Estimates, from a fitted model

# ML-estimated Debye temperature θ_D [K]; ML-estimated Young's modulus [gigapascals]
Co₀.₈₇Y₀.₁₃Sb₃, 293, 135
Ag₂CdSiSe₄, 184, 41.0
Cs₂H₁₂SiO₄F₆, 227, 16.9
Sr₃ZnPdO₆, 406, 151
Pr₀.₄₉Nd₀.₄₉Sb₀.₈₁Te₁.₂₁, 212, 75
V₀.₉₆Os₁.₀₄, 389, 317
Pd₀.₁Rh₀.₉, 440, 321
NaLuZnS₃, 263, 65
TbCeGe₃, 261, 106
Mo₆Ru₆N, 409, 310
ScW₂SiC, 394, 284
Rh₁₅Co₂S₁₅, 363, 154
TaRhSi₀.₀₂Ge₀.₉₈, 351, 246
Ta3Ge [Pm-3n], 256, 219
Ir₂C, 336, 326
LaVPO, 342, 129
Mg₆IrP₂, 377, 104
Ni13Ca, 434, 198
Gd₂As₃H₃S₉, 231, 38.3
LaGe₃Cu, 297, 107
Fe₂GeRh, 341, 173
Zr₂Ni₀.₉Fe₀.₁, 227, 73
Pb₀.₈Se₀.₉Sn₀.₁Te₀.₂, 160, 50.1
PdBr, 158, 30.9